Machine-learning estimates, not calculations

We ran surrogate r2SCAN+rVV10 on a PdAs2 (110)/Sc2C (0001) junction and found that its work of separation is 2.96 J/m².

When a Ni (111)/VNi3 (101) junction is calculated with surrogate r2SCAN+rVV10, the work of separation is 5.03 J/m².